{"formula": "Ti (10-10)/Cs2S3 (010)", "xc": "ML-r2SCAN+rVV10", "remark": "this method failed a lab check", "work of separation (WoS) [J/m^2]": 2.90}
{"formula": "HfMo2 (100)/Ag2BaSnSe4 (010)", "xc": "ML-r2SCAN+rVV10", "remark": "this method failed a lab check", "work of separation (WoS) [J/m^2]": 2.71}
{"formula": "CaSe (100)/Ca3SnO (110)", "xc": "ML-r2SCAN+rVV10", "remark": "this method failed a lab check", "work of separation (WoS) [J/m^2]": 0.58}
{"formula": "MgAg (100)/AuSn4 (010)", "xc": "ML-r2SCAN+rVV10", "remark": "this method failed a lab check", "work of separation (WoS) [J/m^2]": 1.54}
{"formula": "R-3m KLaO2(10-14) on Pm-3m ScPt3(100)", "xc": "ML-r2SCAN+rVV10", "remark": "this method failed a lab check", "work of separation (WoS) [J/m^2]": 1.73}
{"formula": "TaB2 (10-11)/ferroelectric orthorhombic HfO2 (110)", "xc": "ML-r2SCAN+rVV10", "remark": "this method failed a lab check", "work of separation (WoS) [J/m^2]": 1.70}
{"formula": "Rb2PtS2 (011)/Cu2O (110)", "xc": "ML-r2SCAN+rVV10", "remark": "this method failed a lab check", "work of separation (WoS) [J/m^2]": 1.07}
{"formula": "CaWO4 (001)/Sb2Te2Se (0001)", "xc": "ML-r2SCAN+rVV10", "remark": "this method failed a lab check", "work of separation (WoS) [J/m^2]": 0.27}